Machine-learning estimates, not calculations

[surrogate HSE06] wurtzite AlN [P63mc], As on N's site next to Mg on Al's site: binding energy (positive if they attract) (Fermi level at the conduction band's bottom) = -0.12 eV
[surrogate HSE06] litharge-type SnO, Cl on O's site next to Na on Sn's site: binding energy (positive if they attract) (Cl_O(+1) + Na_Sn(-1) → Cl_O–Na_Sn(0)) = 0.45 eV
[ML-estimated HSE06] monoclinic HfO2 [P21/c], Ta on Hf's site next to Ti on Hf's site: binding energy for Ta_Hf(0) + Ti_Hf(-1) → Ta_Hf–Ti_Hf(-1) = 0.12 eV
[surrogate HSE06] fluorite CaF2, one C atom in an interstitial position as a nearest neighbour of the Te_F substitutional defect: binding energy (Fermi level at mid-gap) = 1.99 eV
[estimated HSE06] HfZrO4 [Pc], La_Zr-N_i pair, an ordered alloy: binding energy for La_Zr(-1) + N_i(+3) → La_Zr–N_i(+2) = 0.89 eV
[ML-predicted HSE06] rutile GeO2 [P42/mnm], Sb_Ge-Li_i complex: stabilization energy of the pair in Sb_Ge(+1) + Li_i(+1) → Sb_Ge–Li_i(+2) = -0.36 eV
[ML-HSE06] 4H-SiC, silver on the carbon site paired with beryllium at a silicon site: binding energy of the +3 complex = 3.41 eV
[ML-HSE06] α-Al2O3, extra, interstitial copper atom beside zirconium at an aluminum site: binding energy with pair and constituents neutral = 2.14 eV
[estimated HSE06] bulk 2H-MoS2, complex of one Ni atom in an interstitial position and W occupying one Mo site at nearest-neighbour separation: binding energy (positive if they attract) (W_Mo(0) + Ni_i(+1) → W_Mo–Ni_i(+1)) = -0.06 eV
[ML-HSE06] β-Si3N4 [P63/m], nearest-neighbor pair of a Zr_Si substitution and a Na_Si substitution: binding energy of the complex formed via Na_Si(+1) + Zr_Si(0) → Na_Si–Zr_Si(+1) = 0.58 eV
[ML-HSE06] hafnon, HfSiO4, O_Si-Zr_Hf pair: E_B (neutral) = 0.3 eV
[ML-predicted HSE06] wurtzite ZnO, P_Zn-Zn_i complex: binding energy evaluated at mid-gap = -1.45 eV
[surrogate HSE06] hexagonal GaN, Ti_Ga-Ti_Ga complex: stabilization energy of the pair in Ti_Ga(0) + Ti_Ga(+1) → Ti_Ga–Ti_Ga(+1) = 0.23 eV
[surrogate HSE06] InGaZnO4 [P2/m], complex of Ag occupying one Zn site and Hf substituting for Ga at nearest-neighbour separation, an ordered alloy: binding energy (positive if they attract) (Fermi level at the valence band's top) = -0.16 eV
[ML-HSE06] beta-Ga2O3 [C2/m], Mo_Ga substitutional defect immediately neighbouring interstitial F: charge-conserving binding energy for Mo_Ga(+2) + F_i(-1) → Mo_Ga–F_i(+1) = 1.13 eV
[estimated HSE06] c-Si, interstitial Li atom adjacent to N at an interstitial site: binding energy (positive if they attract) (Fermi level at mid-gap) = 1.08 eV